Predictions of a model fitted to DFT for materials that may not exist.

Mn and N on each other's sites in MnN (I41md) (charge: 0) was studied in ML-DFT-r2SCAN, where its total energy change on exchanging the positions of two nearby atoms equals 6.71 eV. Within ML-DFT-r2SCAN, the interchange of one Ti atom and one Sb atom in CuTi₆Sb₂ (P6̄2m, hexagonal) (charge: 0) is found to have a total energy change on exchanging the positions of two nearby atoms of 2.32 eV. The interchange of one As atom and one Sn atom in Sn₇BaAs₁₆ (Fmm2, orthorhombic) (charge: 0) was studied in ML-r2SCAN+rVV10, where its total energy change on exchanging the positions of two nearby atoms equals 0.35 eV. The interchange of one Pd atom and one La atom in Pd₃LaP₂ (C2/m, monoclinic) (charge: 0) was studied in ML-DFT-r2SCAN, where its total energy change on exchanging the positions of two nearby atoms equals 3.46 eV. The interchange of one S atom and one Ag atom in Ag₉AlS₃O₃ (P1, triclinic) (charge: 0) was studied in ML-DFT-r2SCAN, where its total energy change on exchanging the positions of two nearby atoms equals 2.10 eV. The interchange of one Cs atom and one Ni atom in Cr₂NiCsO₈ (P1̄, triclinic) (charge: 0) was studied in ML-DFT-r2SCAN, where its total energy change on exchanging the positions of two nearby atoms equals 4.02 eV. The interchange of one Sc atom and one Fe atom in FeSc₃O₇ (P2₁, monoclinic) (charge: 0) was studied in ML-r2SCAN+U, where its total energy change on exchanging the positions of two nearby atoms equals 0.72 eV. Ge and Ca on each other's sites in Ca5Ge3 (P63/mcm) (charge: 0) was studied in ML-DFT-r2SCAN, where its total energy change on exchanging the positions of two nearby atoms equals 3.53 eV. Ca and La on each other's sites in CaLaPtSb2 (C2/m) (charge: 0) was studied in ML-DFT-r2SCAN, where its total energy change on exchanging the positions of two nearby atoms equals 0.34 eV. Within ML-r2SCAN+rVV10, the interchange of one Cu atom and one Ge atom in copper germanium telluride (Imm2, orthorhombic) (charge: 0) is found to have a total energy change on exchanging the positions of two nearby atoms of 0.92 eV. Within ML-DFT-r2SCAN, Mg and In on each other's sites in SbPrMgIn (F-43m) (charge: 0) is found to have a total energy change on exchanging the positions of two nearby atoms of 0.26 eV. Within ML-r2SCAN+rVV10, the interchange of one S atom and one Nb atom in RhNbS₄ (Pmn2₁, orthorhombic) (charge: 0) is found to have a total energy change on exchanging the positions of two nearby atoms of 3.84 eV. Within ML-DFT-r2SCAN, K and O on each other's sites in K2TiO2(O2) (C2/c) (charge: 0) is found to have a total energy change on exchanging the positions of two nearby atoms of 3.13 eV. Within ML-DFT-r2SCAN, the interchange of one Rh atom and one Hf atom in RhHf₆Te₂ (P6̄2m, hexagonal) (charge: 0) is found to have a total energy change on exchanging the positions of two nearby atoms of 2.61 eV. The interchange of one Pd atom and one Ni atom in Pd₃NiO₈ (P4₃32, cubic) (charge: 0) was studied in ML-DFT-r2SCAN, where its total energy change on exchanging the positions of two nearby atoms equals 0.25 eV. Within ML-r2SCAN+rVV10, As and In on each other's sites in Ba3In2As4 (C2/m) (charge: 0) is found to have a total energy change on exchanging the positions of two nearby atoms of 1.90 eV. The interchange of one La atom and one K atom in LaKSiO₄ (Pnma, orthorhombic) (charge: 0) was studied in ML-r2SCAN+U, where its total energy change on exchanging the positions of two nearby atoms equals 1.46 eV. Within ML-DFT-r2SCAN, the interchange of one Pd atom and one W atom in Pd₃W (P6₃/mmc, hexagonal) (charge: 0) is found to have a total energy change on exchanging the positions of two nearby atoms of 0.78 eV. The interchange of one Au atom and one Rh atom in Au₂Rh₂Sn (I4/mmm, tetragonal) (charge: 0) was studied in ML-DFT-r2SCAN, where its total energy change on exchanging the positions of two nearby atoms equals 0.33 eV. The interchange of one Mo atom and one W atom in ordered W₀.₂₅Mo₀.₇₅S₂ (P6̄m2, hexagonal) (charge: 0) was studied in ML-r2SCAN+rVV10, where its total energy change on exchanging the positions of two nearby atoms equals -0.09 eV. The interchange of one Au atom and one La atom in PdAuLa (Pccm, orthorhombic) (charge: 0) was studied in ML-DFT-r2SCAN, where its total energy change on exchanging the positions of two nearby atoms equals 2.77 eV. Within ML-r2SCAN+U, the interchange of one Pd atom and one Al atom in Pd₇AlO₁₂ (Im3̄, cubic) (charge: 0) is found to have a total energy change on exchanging the positions of two nearby atoms of 0.81 eV. Within ML-DFT-r2SCAN, the interchange of one Pd atom and one Sr atom in Pd₂SrSb₄ (Fddd, orthorhombic) (charge: 0) is found to have a total energy change on exchanging the positions of two nearby atoms of 2.65 eV. The interchange of one Sc atom and one Zn atom in Cu₃Zn₄BeTi₄Sc₂ (Cmcm, orthorhombic) (charge: 0) was studied in ML-DFT-r2SCAN, where its total energy change on exchanging the positions of two nearby atoms equals 1.28 eV.